Estimates for ideal, clean interfaces

film of MgCu2-type HfMo2 (110) on rutile-type RuO2 (101)
functional: ML-predicted r2SCAN+rVV10
work of separation: 4.95 J/m²

film of tetragonal Ta2Ni (110) on tetragonal NbPd3 (112)
functional: ML-predicted r2SCAN+rVV10
work of separation: 4.7 J/m²

Pt3Sn (111) on a CaWO4 (001) (scheelite structure) substrate
functional: ML-predicted r2SCAN+rVV10
remark: this method failed a lab check: a work of adhesion's change between two substrates
work of separation: 0.49 J/m²

film of tetragonal MnPd (101) on orthorhombic Ca2Si (001)
functional: ML-predicted r2SCAN+rVV10
remark: this method failed a lab check: work of separation
work of separation: 2.22 J/m²

film of cubic TiC (100) on β-DyH2 (111)
functional: ML-predicted r2SCAN+rVV10
work of separation: 2.13 J/m²

film of full-Heusler Co2FeSi (111) on cubic BeS (100)
functional: ML-predicted r2SCAN+rVV10
remark: this method failed a lab check: work of separation
work of separation: 2 J/m²

Na(110) on ZrO2(100) (polar orthorhombic hafnia structure)
functional: ML-predicted r2SCAN+rVV10
remark: this method failed a lab check: a work of adhesion's change between two substrates
work of separation: 0.92 J/m²

film of orthorhombic BaCl2 (100) on tetragonal ScVO4 (110)
functional: ML-predicted r2SCAN+rVV10
work of separation: 0.66 J/m²